ML-r2SCAN with HSE06 band edges predicts that HfIr3 on AlGaN2(000-1) (remark: this method failed a lab check) has an electron barrier of 2.23 eV.
ML-r2SCAN with HSE06 band edges gives a film of PtSn on InGaP₂ (001) (remark: this method failed a lab check) an electron barrier of 0.95 eV.
ML-r2SCAN with HSE06 band edges predicts that a film of VPd₂ on Si (110), with Sn segregated at the interface (remark: this method failed a lab check) has an electron barrier of 0.59 eV.
ML-r2SCAN with HSE06 band edges gives a film of ScRh on c-BN (110) (remark: this method failed a lab check) an electron barrier of 2.90 eV.
ML-r2SCAN with HSE06 band edges predicts that a film of TaNi₃ on O-terminated diamond (001) (remark: this method failed a lab check) has an electron barrier of 3.18 eV.
ML-r2SCAN with HSE06 band edges gives a film of Nb₃Pt on 3C-SiC (001) (remark: this method failed a lab check) an electron barrier of 0.46 eV.
ML-r2SCAN with HSE06 band edges predicts that a film of YGe on BAs (001) (remark: this method failed a lab check) has an electron barrier of 1.14 eV.
ML-r2SCAN with HSE06 band edges predicts that a film of LaSe on Si (001) (remark: this method failed a lab check) has an electron barrier of 0.53 eV.